The (110) face of Ca$_{4}$B$_{6}$O$_{13}$ (I$\bar{4}$3m) (from the bulk band edges) was studied in ML-HSE06, where its ionization potential (IP) equals 7.1 eV.

The (11$\bar{2}$6) face of ordered OsSe$_{0.25}$S$_{1.75}$ (R3) (from the bulk band edges) was studied in ML-r2SCAN, where its ionization potential (IP) equals 5.3 eV.

Within ML-HSE06, the (02-21) surface of CuSnF6 (R-3) (from the bulk band edges) is found to have an ionization potential (IP) of 10.3 eV.

Within ML-HSE06, the (100) face of Al(SeO$_{4}$)F (C2/c) (from the bulk band edges) is found to have an ionization potential (IP) of 11.1 eV.

Within ML-r2SCAN, the (010) face of Lu$_{2}$OS$_{2}$ (P2$_{1}$/c) (from the bulk band edges) is found to have an ionization potential (IP) of 6.2 eV.

Within ML-r2SCAN, the (10$\bar{1}$3) face of Ba$_{3}$MgAs$_{2}$O$_{9}$ (P6$_{3}$/mmc) (from the bulk band edges) is found to have an ionization potential (IP) of 5.2 eV.

The (110) face of FeO(ClO$_{4}$) (C2/c) (from the bulk band edges) was studied in ML-r²SCAN+U, where its ionization potential (IP) equals 8.7 eV.

Within ML-r2SCAN, the (10$\bar{1}$4) face of Ba$_{3}$In$_{4}$O$_{9}$ (R$\bar{3}$m) (from the bulk band edges) is found to have an ionization potential (IP) of 4.5 eV.

The (102) face of ordered ZnTe$_{0.5}$Se$_{0.5}$ (I$\bar{4}$2d) (from the bulk band edges) was studied in ML-r²SCAN+rVV10, where its ionization potential (IP) equals 5.6 eV.

The (210) face of ordered Mg$_{0.2}$Cd$_{0.8}$Te (I$\bar{4}$) (from the bulk band edges) was studied in ML-HSE06, where its ionization potential (IP) equals 5.9 eV.

Within ML-HSE06, the (100) face of sodium orthoniobate (I$\bar{4}$3m) (from the bulk band edges) is found to have an ionization potential (IP) of 6.4 eV.

Within ML-HSE06, the (2-1-13) surface of Co2Sn3Se3 (R-3) (from the bulk band edges) is found to have an ionization potential (IP) of 4.9 eV.

Within ML-r²SCAN+U, the (100) surface of Ba2FeGe2O7 (P-421m) (from the bulk band edges) is found to have an ionization potential (IP) of 4.2 eV.

The (10$\bar{1}$) face of HfPbO$_{4}$ (P2$_{1}$) (from the bulk band edges) was studied in ML-HSE06, where its ionization potential (IP) equals 7.8 eV.

Within ML-HSE06, the (10$\bar{1}$) face of Be$_{2}$ScSbO$_{6}$ (P2$_{1}$/c) (from the bulk band edges) is found to have an ionization potential (IP) of 8.5 eV.

The (001) face of Al$_{2}$GeSe (I$\bar{4}$2d) (from the bulk band edges) was studied in ML-r2SCAN, where its ionization potential (IP) equals 5.6 eV.